Surrogate-model predictions for real and hypothetical materials.

ML-DFT (r2SCAN) predicts that RuCrSrP2 (space group I-4m2) has a states at the Fermi level of 0.322 per eV per atom.
ML-r²SCAN+rVV10 gives Bi3In3Sr (space group P2_1/m) a states at the Fermi level of 0.394 per eV per atom.
ML-DFT (r2SCAN) gives Ti3C2O (space group P-3m1) a states at the Fermi level of 0.404 per eV per atom.
ML-DFT (r2SCAN) predicts that GaZn2RuSr (space group P4/mmm) has a states at the Fermi level of 0.381 per eV per atom.
ML-DFT (r2SCAN) gives CrCoAs2 (space group Pnnm) a states at the Fermi level of 0.384 per eV per atom.
ML-DFT (r2SCAN) predicts that SnAu6Mg5 (space group Cmmm) has a states at the Fermi level of 0.260 per eV per atom.
ML-DFT (r2SCAN) predicts that RuGa3Ti3Y2O2 (space group Fmmm) has a states at the Fermi level of 0.430 per eV per atom.
ML-DFT (r2SCAN) gives In2Pd9Ti (space group P4/mmm) a states at the Fermi level of 0.561 per eV per atom.